ML-HSE06 gives the Te_Zn defect in Cd4Zn2Te3Se3 (space group P-1) (remark: further charges may be stable) an E(0/-) - E_VBM of 1.39 eV. ML-r2SCAN predicts that crystalline W3TaN4 on amorphous HfSiO4 (remark: a learned potential made the glass) has an unrelaxed interfacial separation energy per unit area of 0.75 J m-2. ML-r2SCAN gives HfN on Ga2AsSb(001) an interfacial energy of 1.09 J m-2. ML-r2SCAN gives zircon-type HoAsO4 (remark: without LO-TO splitting) a highest phonon wavenumber at q = 0 (without LO–TO splitting) of 902 cm⁻¹. ML-r2SCAN predicts that Pt2ZrSi2 (114) (space group I4/mmm) has an E_vac − E_F of 4.50 eV. ML-r2SCAN on a learned potential's paths gives Si migration by the vacancy mechanism in Zr2Si (space group I4/mcm) (path: the easiest) a migration barrier of 1.80 eV. ML-r2SCAN predicts that CoY3Te (10-1) (space group P21/m) has an E_vac − E_F of 3.08 eV. ML-r2SCAN+rVV10 predicts that the (101) surface of HfTe4 (space group P4/mcc) has an E_vac − E_F of 4.76 eV. ML-HSE06+SOC gives the In0.75Ga0.25As0.8125Sb0.1875/GaSb heterojunction (substrate: Al0.5625Ga0.4375Sb(110)) (remark: this method failed a lab check) a CBO (GaSb relative to In0.75Ga0.25As0.8125Sb0.1875) of 0.88 eV. ML-r2SCAN, from the Fermi surface gives GaNi9La2 (space group Cmmm) an average unscreened plasma frequency of 3.00 eV. ML-r2SCAN predicts that TeAg3Ga2 (space group Cmcm) has a Drude plasma frequency of 4.03 eV. ML-HSE06+SOC predicts that In0.3125Ga0.6875As0.625P0.375/ZnS0.375Te0.625 on Ge(110) (remark: this method failed a lab check) has a VBO (In0.3125Ga0.6875As0.625P0.375 relative to ZnS0.375Te0.625) of 0.11 eV.